ML estimates for real and hypothetical materials (not calculations).

Crystal, Theory, Hole barrier from NaH into InSe [eV]
InSe(0001) [P63/mmc] covered by NaH(100) [Fm-3m], ML-r2SCAN+rVV10 with HSE06 band edges, 0.49